Estimates, from a fitted model

Columns: ML-estimated highest phonon frequency [cm-1]; ML-estimated θ_D [K]; ML-estimated shear modulus [gigapascals]; ML-estimated atomic volume [Å^3]
Pr17Pt12: 150 149 17.2 25.9
CsBa2Cl5: 190 191 11.9 32.4
Eu0.5Mg0.5Sb2O4: 730 275 23.7 16.46
C2RhCl2: 1700 199 10.0 20.0
P0.83N0.17: 820 349 27.7 17.83
AsCl5: 470 149 4.42 28.9
Ag3PS3: 500 153 8.6 20.6
NaBr0.8Cl0.2: 170 232 12.1 25.9
Pbca CoSbSe0.7S0.3: 340 373 74 17.87
RbEuGd2S5: 340 232 25.9 25.8
YP2: 410 408 51 20.0
Cu3TeClO3: 630 220 15.5 15.54
NdZn7O12: 740 427 49.5 11.58
Sr5Nb2In2MoO16: 830 433 65 13.27
LiAgF3 (#140): 540 306 24.1 11.57
Cs3NbH3Br3O4: 2200 157 8.4 22.8